Surrogate-model predictions

Formula, Symmetry, Case, Method, Result
ZnSe, -, "vacancy-mediated Ge_Zn (V_Zn partner) in the -2 charge state, zinc-blende", ML-HSE06, migration energy 1.65 eV
4H-SiC, -, K_Si bound to a nearest-neighbour Si vacancy in charge state +1, surrogate HSE06, long-range migration barrier 5.32 eV
ZrO2, P21/c, "As_i(+1), monoclinic", ML-predicted HSE06, energy barrier for diffusion (excluding formation) 2.74 eV
GeO2, P3121, "chromium migration by the interstitial mechanism, α-quartz, charge 0", estimated r2SCAN, migration barrier 0.94 eV